Estimated by a model fitted to DFT

1. monoclinic hafnia, pair made of As replacing O and Al replacing Hf: ML-predicted hybrid DFT (HSE06) Eb (positive if bound) for Al_Hf′ + As_O′ → (Al_Hf–As_O)′′ 0.72 eV